Values estimated by a neural network for possibly hypothetical materials (not first-principles results).

When Si_B in boron monoarsenide [I41/amd, No. 141] is calculated with ML-r2SCAN with HSE06 band edges (remark: further charges may be stable), the trap level E_t − E_v (0/+) is 1.35 eV.
When F_O in titania [C2/m, No. 12] is calculated with ML-r2SCAN with HSE06 band edges (remark: further charges may be stable), the trap level E_t − E_v (0/+) is 3.86 eV.
We ran ML-HSE on Y_Au in AuFO [R-3, No. 148] (remark: further charges may be stable) and found that its trap level E_t − E_v (0/+) is 0.52 eV.
We ran ML-DD-RSH-CAM on vanadium on the zirconium site in wadeite (K2O9Si3Zr) (remark: further charges may be stable) and found that its trap level E_t − E_v (0/+) is 2.34 eV.
We ran ML-r2SCAN with HSE06 band edges on O on P's site in Au3SnP7 [P21/m] (remark: further charges may be stable) and found that its trap level E_t − E_v (0/+) is 0.29 eV.
We ran ML-r2SCAN with HSE06 band edges on N_i in N4Na2ThU [P2/m, No. 10] (remark: further charges may be stable) and found that its trap level E_t − E_v (0/+) is 0.87 eV.
When F on Te's site in Fe7Te6As10Ru [P21] is calculated with ML-r2SCAN+rVV10 with HSE06 band edges (remark: further charges may be stable), the trap level E_t − E_v (0/+) is 0.52 eV.
When Ce_Lu in pyrochlore lutetium stannate is calculated with ML-r2SCAN with HSE06 band edges (remark: further charges may be stable), the trap level E_t − E_v (0/+) is 2.71 eV.
We ran ML-r2SCAN with HSE06 band edges on O_F in FLa5O17Si2Te3 [P-1, No. 2] (remark: further charges may be stable) and found that its trap level E_t − E_v (0/+) is 0.60 eV.
We ran ML-HSE on Zn on S's site in Cd3SeS2 [Fdd2] (remark: further charges may be stable) and found that its trap level E_t − E_v (0/+) is 1.58 eV.
We ran ML-DD-RSH-CAM on H_i in AlMg3N4SbSr3 [P-6m2, No. 187] (remark: further charges may be stable) and found that its trap level E_t − E_v (0/+) is 1.16 eV.
When Si_Al in AlAsSeZn [R3m, No. 160] is calculated with ML-HSE (remark: further charges may be stable), the trap level E_t − E_v (0/+) is 2.38 eV.